# Output of a DFT surrogate for known or invented materials

[an ML model of the study of adsorption in HSE06 (starting from r2SCAN's structures)] TiSe2S [P21/m], (100) surface: H adsorption energy (HSE06) = 0.4 eV
[ML-RPBE] VGaGe (111) [Cmcm]: *OH adsorption energy ΔE from RPBE = -0.5 eV
[ML-RPBE] PdCu4Ga4 [I4/mmm], (110) surface: *HCOO adsorption energy ΔE from RPBE = -0.6 eV
[ML-RPBE] TiAlGa3Mo3N5 [Pmm2], (011) surface: E_ads(H) from RPBE = -0.6 eV
[ML-RPBE] NaIr2O6 [P-31m], (112) surface: E_ads(H) from RPBE = -1.1 eV
[ML-DFT-r2SCAN] Nd5Pd2Bi [I4/mcm], (112) surface: DFT-r2SCAN adsorption energy of atomic hydrogen = -1.0 eV
[an ML model of the study of adsorption in HSE06 (starting from r2SCAN+rVV10's structures)] Cd3O4 (100) [Pm-3n]: S adsorption energy (HSE06) = 0.2 eV
[an ML model of the study of adsorption in HSE06 (starting from r2SCAN's structures)] Te2Hf [Pnma], (100) surface: O adsorption energy (HSE06) = 0.4 eV
[an ML model of the study of adsorption in HSE06+D4 (starting from r2SCAN's structures)] ThN [Fm-3m], (100) surface: adsorption energy of hydrogen from HSE06 with the D4 dispersion correction = -0.6 eV
[ML-DFT-r2SCAN] LaMg15 (0001) [P-6m2]: DFT-r2SCAN adsorption energy of atomic nitrogen = -1.5 eV
[ML-DFT-r2SCAN] Sc5CoAu2 (101) [Pbam]: adsorption energy of H2O calculated with the r²SCAN functional = -1.1 eV
[ML-RPBE] SnZn3 (111) [Pm-3m]: *COOH adsorption energy ΔE from RPBE = 0.1 eV